The numbers that follow are not calculations or measurements: all are machine-learned estimates of what the specified method would give. Some random noise has been added.

Next is one O atom in an interstitial position located at the Si(001)/PdGe boundary (remark: an idealized interface), where estimated r2SCAN puts the interface segregation energy at -0.2 eV.
Q: What is the estimated HSE06 defect-pair binding energy (all species neutral, positive for attraction) for an interstitial Ta atom as a nearest neighbour of the vanadium interstitial in wurtzite ZnO? A: 0.7 eV.
Estimated HSE06 puts the pair dissociation energy (energy needed to split the neutral pair into isolated neutral defects) for interstitial W and S on a host lattice site on neighbouring sites in silicon at 1.0 eV.
Based on estimated r2SCAN, the relaxed separation work (lower of the values for leaving the impurity on the film or on the substrate) for Bi(0001) bonded to W-ended WC(0001) (tungsten carbide structure) with 6.8 N atoms per square nanometre in between (remark: not checked against measurements) is estimated at about 0.7 J/m2.
Using estimated HSE06, we find that the defect-defect binding energy for a single Ni interstitial adjacent to the Zn interstitial in germanium (remark: all defects neutral) is 1.0 eV.
The defect-pair binding energy (all species neutral, positive for attraction) that estimated HSE06 assigns to the first-neighbour pair formed by a substitutional vanadium atom and the W interstitial in silicon is 2.0 eV.
The short answer is that the estimated HSE06 association energy (energy released on pairing, with all species neutral) for the Ba-on-Ga substitution and the As_Sb substitutional defect in adjacent positions in the GaSb lattice is about 0.6 eV.
This section concerns Ir(111) on Sr2TiO4(001) (K2NiF4 structure) with 7.3e14 atoms/cm² of O between them (remark: not checked against measurements), whose work of separation (relaxed, with the impurity staying on whichever surface gives the lower energy) in estimated r2SCAN is about 0.4 J/m².
Question: For a vacancy whose nearest neighbours include one Si and one P in germanium, what is the total binding energy (neutral cluster relative to all its separate neutral parts, positive if bound) in estimated HSE06? Answer: 1.6 eV.
Density functional theory with estimated r2SCAN puts the segregation energy per dopant atom for the Zr_i defect at the interface of Ta2Co on Si(001) (remark: an idealized interface) at -2.7 eV.
Within the estimated r2SCAN+rVV10 approximation, the relaxed work of separation for Ru(0001)/rock salt-type MgO(110) with 9.6 S atoms per square nanometre between film and substrate (remark: this method failed a lab check: a work of adhesion's change between two substrates) takes the value 0.8 J/m2.
The estimated r2SCAN functional places the segregation energy (final minus initial energy as the dopant leaves the semiconductor interior for the best interface site) for S on the Si sublattice placed at the Ti2AlN (MAX phase)-on-Si(110) interface (remark: an idealized interface) at -3.12 eV.
Going by estimated r2SCAN, the relaxed work of separation (impurity left on the energetically preferred surface) for a film of Na(110) on OsB2(110) (ruthenium diboride structure) with 9.0e14 atoms/cm² of O at the interface (remark: not checked against measurements) should be 2.31 J/m².
Question: For the Bi_Y substitutional defect and an extra Ta atom between lattice sites on neighbouring sites in bixbyite Y2O3, what is the neutral complex binding energy in estimated HSE06? Answer: 2.47 eV.
For the work of separation (relaxed, with the impurity staying on whichever surface gives the lower energy) for Rh(111) on δ-MoN-type MoN(10-11) with 1.0e15 O atoms per square centimetre between them (remark: not checked against measurements), the estimated r2SCAN value is 0.70 J/m².
